| Formula | Space group | Functional | Density [g/cm3] |
|---|---|---|---|
| OsNi15B16 | Cm | ML-r2SCAN meta-GGA | 7.95 |
| RbCa2Pb4 | Immm, #71 | ML-r2SCAN meta-GGA | 6.62 |